Surrogate-model predictions

compound	symmetry	case	theory	remark	result
α-Al2O3	-	Co_i-H_i pair	estimated HSE06	shallow levels aren't counted	ε(+4/+3) above the valence band maximum 0.61 eV
4H-SiC	-	nearest-neighbour pair of the F-on-C substitution and Mo occupying one C site	estimated HSE06	shallow levels aren't counted	transition level above valence band (0/-1) 2.75 eV
wurtzite BeO	-	vacancy left by a missing Be atom with Ga at a site normally held by Be as its nearest neighbour	estimated HSE06	shallow levels aren't counted	ε(-1/-3) referenced to the valence band edge 8.39 eV
germanium	-	nearest-neighbor pair of a Ge vacancy and substitutional Te on the Ge sublattice	estimated HSE06	shallow levels aren't counted	+1/0 ionization level above the VBM 0.02 eV
baddeleyite-type HfO2	-	nearest-neighbor pair of hafnium in place of one oxygen atom and substitutional aluminum on the hafnium sublattice	ML-estimated HSE06	shallow levels aren't counted	transition level above valence band (0/-1) 4.23 eV
monoclinic Ga2O3	-	tellurium at an oxygen site next to zirconium substituting for gallium	ML-HSE06	shallow levels aren't counted	+3/+1 thermodynamic level (from VBM) 1.32 eV
HfZrO4	Pc	complex of Ta substituting for Hf and an extra, interstitial Na atom, an ordered alloy	estimated HSE06	shallow levels aren't counted	transition level above valence band (-2/-3) 5.36 eV
alpha-quartz SiO2	P3221	nearest-neighbor pair of tin replacing a silicon atom and substitutional barium on the silicon sublattice	surrogate HSE06	shallow levels aren't counted	ε(-1/-2) referenced to the valence band edge 3.55 eV
monoclinic ZrO2	P21/c	Ca at a Zr site next to a Li atom at an interstitial site	ML-predicted HSE06	shallow levels aren't counted	+1/-1 thermodynamic level (from VBM) 1.08 eV
quartz-type GeO2	-	1NN complex of Li at an interstitial site with Lu at a site normally held by Ge	ML-estimated HSE06	shallow levels aren't counted	transition level above valence band (+1/0) 1.2 eV
2H-AlN	-	1NN complex of substitutional Cl on the N site with substitutional Ag on the Al site	ML-estimated HSE06	shallow levels aren't counted	thermodynamic charge transition level (+2/+1) from the valence band 0.22 eV
zinc-blende GaP	F-43m	substitutional Hf on the Ga sublattice next to a Ni atom at an interstitial site	ML-estimated HSE06	shallow levels aren't counted	+2/+1 level relative to the VBM 0.13 eV
silicon	-	Ag occupying one Si site directly beside an extra Cu atom between lattice sites	ML-HSE06	shallow levels aren't counted	transition level above valence band (+1/0) 0.41 eV